Machine-learning estimates, not calculations

## wurtzite gallium nitride (#186), As_N–Ba_Ga
ML-estimated HSE06 results
remark: shallow levels aren't counted
ε(0/-1) − E_v: 1.56 eV

## wurtzite aluminum nitride, As_N–Ca_Al
ML-HSE06 results
E_bind for Fermi energy at the conduction band edge (positive = bound): -0.27 eV

## 4H-silicon carbide, Cl_C–Mn_i
estimated HSE06 results
E_bind for Fermi energy at mid-gap (positive = bound): 0.47 eV

## monoclinic zirconium dioxide (#14), In_Zr–N_O
estimated HSE06 results
E_bind for Fermi energy at the conduction band edge (positive = bound): -0.17 eV

## HfO2 (hafnia) (#29), La_Hf–Li_i
surrogate HSE06 results
E_bind for La_Hf⁻¹ + Li_i⁻¹ → (La_Hf–Li_i)⁻² (positive = bound): 0.34 eV

## zinc-blende ZnSe (F-43m), Hf on Zn's site next to interstitial Zn
ML-HSE06 results
E_bind for Fermi energy at the conduction band edge (positive = bound): 0.82 eV

## cubic yttria (#206), Ca_Y–W_Y
ML-HSE06 results
E_bind for Ca_Y⁻¹ + W_Y⁻² → (Ca_Y–W_Y)⁻³ (positive = bound): -0.39 eV

## In2O3 (indium(III) oxide) (#206), interstitial W (W_i) diffusion, bixbyite, 4+ charge state
surrogate r2SCAN results
migration barrier: 1.9 eV